Formula  Symmetry  Case  Functional  Remark  Result
Rh2IrPt intermetallic  I4/mmm  -  ML-r2SCAN  -  rigidity modulus 166 GPa
CuCr2AlS4  I-42m  -  ML-r2SCAN+rVV10  -  estimated E_gap 0.06 eV
K2PrPS4  C2  (101) facet  ML-r2SCAN  -  E_surf 0.29 J/m2
Pb4Sb2Te2S5  R-3m  -  ML-HSE06  -  estimated E_gap 0.68 eV
amorphous W0.5Mo0.09B0.32N0.09  -  -  ML-r2SCAN  a learned potential made the glass  mass density 14.57 g/cc
CoPt3 intermetallic  Pnma  (111) facet  ML-r2SCAN+rVV10  -  E_surf 2.33 J/m2
manganese zinc silver germanide (Mn3Zn9Ag2Ge2)  P2  -  ML-r2SCAN  -  plasma frequency ωp 3.17 eV
Tb/InAs(100) stack  -  -  ML-r2SCAN  -  γ_int -3.31 J/m2